Estimates, from a fitted model

# ML-estimated energy gap [eV]; ML-estimated formation energy [eV/atom]
Al1.81Fe0.19O3, 4.24, -3.3
Fe0.3Co0.7I2, 3.25, -0.34
IrSTe, 0.73, -0.40
RbGaB4Pb8O16, 3.13, -1.8
CaLi2O2, 7.06, -2.6
Cu0.2Ag0.8SbS2, 1.57, -0.26
Cs0.98K0.02ErS2, 3.76, -2.1
Eu0.9Y0.1ScCuS3 (Cmcm), 1.63, -1.9
Y10Se14O, 2.05, -2.3
Cu0.18HfS1.7Se0.3, 1.14, -1.6
MgRb6O4, 2.68, -1.5
Hg2SiSe4, 1.61, -0.38
TiRb2Br2Cl4, 1.95, -1.9
KBi5S8, 1.03, -0.47
In1.92Ga0.08BP3O12 (P63/m), 5.42, -2.4
IrZr2KO6, 2.44, -2.7
LuTlO2, 2.47, -2.6
Sr2Sb2Te3O2, 1.09, -1.5
Tl2Ge0.9Sn0.1Te3, 0.46, -0.25
KBaBi, 0.48, -0.8
Cu1.55Ag0.45ZnSnS4, 1.49, -0.57
NdCd3Se2.91S0.09, 1.41, -1.1
InBa2SbO6, 3.08, -2.5
Nd4Sn3Te2S4Se3, 0.91, -1.5